Estimated by a model fitted to DFT

Calculations on Sb on Si's site next to interstitial vanadium (V, which isn't a vacancy) in diamond cubic Si (Fd-3m) with ML-hybrid DFT (HSE06) (remark: shallow levels aren't counted) yield a transition level above valence band (+2/+1) of 0.63 eV.
With surrogate hybrid DFT (HSE06), we obtain for the (Co$_\text{i}$ + B$_\text{Al}$) complex in rhombohedral LaAlO$_{3}$ a binding energy (positive if they attract) (B_Al(0) + Co_i(+2) → B_Al–Co_i(+2)) of 0.84 eV.
Calculations on the (Li$_\text{Al}$ + Hf$_\text{Al}$) complex in alpha-Al$_{2}$O$_{3}$ (R$\bar{3}$c) with estimated hybrid DFT (HSE06) (remark: shallow levels aren't counted) yield a transition level above valence band (-1/-2) of 7.73 eV.
With surrogate DFT (r2SCAN), we obtain for migration of the Br interstitial in α-quartz SiO$_{2}$ (1- charge state) a migration barrier of 0.27 eV.
Calculations on Be on Al's site next to interstitial Ni in wurtzite AlN (P63mc) with estimated hybrid DFT (HSE06) yield a binding energy (positive if they attract) (Fermi level at mid-gap) of 1.13 eV.
With surrogate hybrid DFT (HSE06), we obtain for the (N$_\text{i}$ + Sc$_\text{Hf}$) complex in monoclinic HfO$_{2}$ a binding energy (positive if they attract) (Sc_Hf(-1) + N_i(-3) → Sc_Hf–N_i(-4)) of -0.44 eV.
With ML-predicted hybrid DFT (HSE06), we obtain for the (O$_\text{i}$ + Se$_\text{O}$) complex in monoclinic ZrO$_{2}$ (P2$_{1}$/c) a binding energy (positive if they attract) (Se_O(+2) + O_i(0) → Se_O–O_i(+2)) of 1.63 eV.
With ML-hybrid DFT (HSE06), we obtain for the (Si$_\text{N}$ + La$_\text{Si}$) complex in β-Si$_{3}$N$_{4}$ a binding energy (positive if they attract) (La_Si(+1) + Si_N(+1) → La_Si–Si_N(+2)) of 3.45 eV.
With ML-hybrid DFT (HSE06), we obtain for the (V$_\text{Si}$ + Lu$_\text{C}$) complex in 4H-SiC (remark: shallow levels aren't counted) a transition level above valence band (-2/-3) of 3 eV.
Calculations on migration of the P interstitial in Mg1 O1 (1+ charge state) with estimated DFT (r2SCAN) yield a migration barrier of 1.49 eV.
With ML-estimated hybrid DFT (HSE06), we obtain for the (Li$_\text{Hf}$ + Al$_\text{Zr}$) complex in ordered Hf$_{0.5}$Zr$_{0.5}$O$_{2}$ (Pc) (alloy with ordered site occupancy) (remark: shallow levels aren't counted) a transition level above valence band (-2/-4) of 2 eV.
With ML-predicted hybrid DFT (HSE06), we obtain for the (F$_\text{i}$ + Te$_\text{S}$) complex in 2H-MoS$_{2}$ (P6$_{3}$/mmc) (remark: shallow levels aren't counted) a transition level above valence band (0/-1) of 0.14 eV.
Calculations on the (Li$_\text{i}$ + Si$_\text{Ga}$) complex in Ga1 N1 with ML-predicted hybrid DFT (HSE06) yield a binding energy (positive if they attract) (Si_Ga(+1) + Li_i(+1) → Si_Ga–Li_i(+2)) of -0.5 eV.
Calculations on F on O's site next to Li on In's site in bixbyite In2O3 (Ia-3) with ML-predicted hybrid DFT (HSE06) yield a binding energy (positive if they attract) (F_O(+1) + Li_In(-1) → F_O–Li_In(0)) of 1.03 eV.
With estimated hybrid DFT (HSE06), we obtain for the (N$_\text{i}$ + Si$_\text{Y}$) complex in cubic Y$_{2}$O$_{3}$ (Ia$\bar{3}$) (remark: shallow levels aren't counted) a transition level above valence band (+1/0) of 2.43 eV.
With surrogate hybrid DFT (HSE06), we obtain for Cu on O's site next to interstitial Mn in Cu2O (Pn-3m) a binding energy (positive if they attract) (Cu_O(-1) + Mn_i(0) → Cu_O–Mn_i(-1)) of 1.22 eV.
Calculations on the (Ti$_\text{C}$ + Li$_\text{C}$) complex in cubic diamond (C) with ML-predicted hybrid DFT (HSE06) yield a binding energy (positive if they attract) (Li_C(+1) + Ti_C(0) → Li_C–Ti_C(+1)) of 5.04 eV.
With ML-predicted hybrid DFT (HSE06), we obtain for the (Mn$_\text{i}$ + I$_\text{O}$) complex in A-La$_{2}$O$_{3}$ (remark: shallow levels aren't counted) a transition level above valence band (+8/+6) of 0.24 eV.
With ML-estimated DFT (r2SCAN), we obtain for Sn migration by the interstitial mechanism in ZrSiO4 (I41/amd) (zircon-type, charge +4) a migration barrier of 1.26 eV.
Calculations on the (O$_\text{i}$ + C$_\text{i}$) complex in zinc-blende Si$_{0.5}$Ge$_{0.5}$ (alloy with ordered site occupancy) with estimated hybrid DFT (HSE06) yield a binding energy (positive if they attract) (Fermi level at the valence band's top) of 1.11 eV.
With estimated hybrid DFT (HSE06), we obtain for the (Cl$_\text{S}$ + As$_\text{S}$) complex in cubic ZnS a binding energy (positive if they attract) (As_S(-1) + Cl_S(+1) → As_S–Cl_S(0)) of 0.48 eV.